These calculated values have been blurred a little, so none is exact

{"formula": "monoclinic hafnium oxide", "sg": "P21/c, #14", "case": "Mg(Hf)–W(Hf)", "xc": "approximate HSE06 hybrid DFT", "remark": "some electrons of W_Hf(-3) may be the host's own", "E_b for Fermi level at the conduction band minimum (positive if bound) [eV]": -0.48}